Output of a DFT surrogate.

SrCu₄O₈ in C2/m, no. 12 | ML-r2SCAN+U | Debye temperature 362 K
TiNb₂Al₂Mo₄C₃ in Cmc2₁, no. 36 | ML-r²SCAN | Debye temperature 578 K